Machine-learning estimates, not calculations

ML-estimated r²SCAN+rVV10 run on Rh (111)/N-ended Ti3AlN (111) (remark: this method has passed no lab check, and failed one on pairs that react) finished: work of separation = 4.45 J m⁻²
ML-estimated r²SCAN+rVV10 run on I4/mcm AgAuF4(110) on F-43m GaP(110) finished: work of separation = 1.54 J m⁻²
ML-estimated r²SCAN+rVV10 run on orthorhombic YF3 (010)/cubic ScPdSb (110) stack finished: work of separation = 0.78 J m⁻²
ML-estimated r²SCAN+rVV10 run on tetragonal BaS3 (100)/C54 RuAl2 (001) stack finished: work of separation = 1.56 J m⁻²
ML-estimated r²SCAN+rVV10 run on hexagonal Hf2S (0001)/tetragonal Bi2O2Se (101) stack (remark: this method failed a lab check: work of separation) finished: work of separation = 3.92 J m⁻²
ML-estimated r²SCAN+rVV10 run on Pm-3m TiRe(111) on F-43m GaP(111)B (remark: this method failed a lab check: work of separation) finished: work of separation = 4.35 J m⁻²
ML-estimated r²SCAN+rVV10 run on I41/amd MoB(001) on P4/mmm SrNb4O6(001) finished: work of separation = 1.45 J m⁻²
ML-estimated r²SCAN+rVV10 run on Fd-3m ZnCr2O4(110) on Imma NiFe2O4(100) [spinel (110)] finished: work of separation = 3.85 J m⁻²
ML-estimated r²SCAN+rVV10 run on cubic LaRu2 (110)/cubic GaAs (100) stack (remark: this method failed a lab check: work of separation) finished: work of separation = 2.46 J m⁻²
ML-estimated r²SCAN+rVV10 run on cubic CoO (100)/orthorhombic SiSe2 (110) stack finished: work of separation = 0.45 J m⁻²
ML-estimated r²SCAN+rVV10 run on hexagonal BaAg5 (0001)/rhombohedral CdCl2 (0001) stack (remark: this method failed a lab check: work of separation) finished: work of separation = 0.46 J m⁻²
ML-estimated r²SCAN+rVV10 run on hexagonal MoC (10-10)/tetragonal InGaSb2 (001) [zincblende (100)] stack (remark: this method failed a lab check: work of separation) finished: work of separation = 1.75 J m⁻²